## HfRu/InAlP2(001)
ML-DFT (r2SCAN) results
interface energy: 0.73 J/m²

## CaAl2 on Si(110)
ML-DFT (r2SCAN) results
interface energy: 0.63 J/m²

## TiAl2/3C-SiC(100)
ML-DFT (r2SCAN) results
interface energy: 2.19 J/m²

## CoZn13 on GaN(000-1)
ML-DFT (r2SCAN) results
interface energy: 1.25 J/m²

## ScNi2/InGaAs2(001)
ML-DFT (r2SCAN) results
interface energy: 0.06 J/m²

## IrSi on InAlP2(110)
ML-DFT (r2SCAN) results
interface energy: 1.26 J/m²

## ScAs/AlGaSb2(110)
ML-DFT (r2SCAN) results
interface energy: 0.85 J/m²

## VN/CdS(0001)
ML-DFT (r2SCAN) results
interface energy: 0.33 J/m²

## GdSi/4H-SiC(0001)
ML-DFT (r2SCAN) results
interface energy: 1.94 J/m²

## Yb3Si5/CdZnTe2(001)
ML-DFT (r2SCAN) results
interface energy: 0.08 J/m²

## PdSn3 on AlP(110)
ML-DFT (r2SCAN) results
interface energy: 0.86 J/m²

## NiAs2/CdZnTe2(001)
ML-DFT (r2SCAN) results
interface energy: 0.98 J/m²

## Y3Si5/c-BN(110)
ML-DFT (r2SCAN) results
interface energy: 2.80 J/m²

## Mo3Ga/ZnO(0001)
ML-DFT (r2SCAN) results
interface energy: 1.22 J/m²

## CaSi/Ga2AsP(110)
ML-DFT (r2SCAN) results
interface energy: -0.40 J/m²

## HfOs/Si(110), with segregated Li
ML-DFT (r2SCAN) results
interface energy: 0.78 J/m²

## Sc3RuC4 on GaAs(110)
ML-DFT (r2SCAN) results
interface energy: -0.18 J/m²

## YAu/GaN(10-10)
ML-DFT (r2SCAN) results
interface energy: -0.26 J/m²

## Ni/Ge(111)
ML-DFT (r2SCAN) results
interface energy: 0.03 J/m²

## HfGe2/Si(100), with segregated H
ML-DFT (r2SCAN) results
interface energy: 0.71 J/m²

## Pd2Ga/diamond(100)
ML-DFT (r2SCAN) results
interface energy: 4.70 J/m²

## NbRh/Ge(110)
ML-DFT (r2SCAN) results
interface energy: 0.34 J/m²

## GdSi/CdSe(0001)
ML-DFT (r2SCAN) results
interface energy: -1.20 J/m²

## PdSi on AlAs(110)
ML-DFT (r2SCAN) results
interface energy: 0.86 J/m²